Surrogate-model predictions

Crystal & Method & Remark & Work per unit area to separate the interface into two free surfaces [J m⁻²] \\
\hline
HZO (101) (P$\bar{1}$) [baddeleyite (-101)]/strontium peroxide (001) (I4/mmm) stack & ML-estimated r²SCAN+rVV10 & - & 1.21 \\
tungsten carbide (10$\bar{1}$1) (P$\bar{6}$m2)/lead chloride (001) (Pnma) stack & ML-estimated r²SCAN+rVV10 & this method failed a lab check: work of separation & 1.13 \\